Estimates, from a fitted model

# ML-estimated work function Φ [eV]; ML-estimated thermal conductivity κ [W m⁻¹ K⁻¹]; ML-estimated energy of formation [eV atom⁻¹]
Ba4LiTe2N7 3.49, 1.5, -0.68
ZrS0.61Se1.39 5.28, 5.3, -1.59
Ru2CsAs2 1.89, 8.0, -0.47
OH6NPtBr3 5.19, 1.3, -0.58
Ti0.2Mn0.8Si2 4.62, 8, -0.34
VS0.7822Se0.2607 4.42, 4.5, -1.09
GeP2S6 5.30, 2.8, -0.33
VGe2 4.64, 10, -0.17
Zn0.3Hg0.7Te2 5.06, 0.66, -0.19
Ti0.5Ni0.5C0.9 4.24, 20, -0.42
Sr5O4 2.64, 2.2, -2.65
Ag2TeBi2S3 5.56, 0.33, -0.27
cubic WGa3 [Pm-3m] 4.52, 6.8, -0.05
In3Ti 4.25, 35, -0.18
K2Sb8Te6O7 4.58, 1.1, -0.92
tetragonal BCoO3 [P4mm] 6.17, 18, -1.94
BiTm2O2 3.80, 18, -2.84
Ba0.84La0.16B6 2.96, 18, -0.46
Sb0.23Te1.85Bi1.77Se1.15 5.09, 0.8, -0.21
CuGeSeS 5.30, 2.1, -0.35
MnB6 4.80, 29, -0.21
AgLaSrS3 4.19, 1.1, -1.88
Zr0.95Nb0.05C0.91 3.85, 29, -1.06
F 6.54, 2.3, -0.22